Estimates from a network trained on simulations for known or invented materials (not simulated directly)

Crystal  Symmetry  Theory  Predicted band-gap energy [eV]
Sr4La2Cu7O15  Cmmm  ML-r2SCAN  0.00
rhombohedral Hf8TiNbC10  R3  ML-r2SCAN  0.00
La9Te2Bi  P4/mmm  ML-r2SCAN  0.00
Ni6Al2B  Fm-3m  ML-r2SCAN+rVV10  0.00
LiBaLaWO6  R3  ML-r2SCAN  3.65
tetragonal K4Mg3F10  I4/mmm  ML-r2SCAN  7.71
Ca5Mg2P4Pt5  P3  ML-r2SCAN  0.00
orthorhombic AlRuAsOF6  Ima2  ML-optB86b-vdW  1.74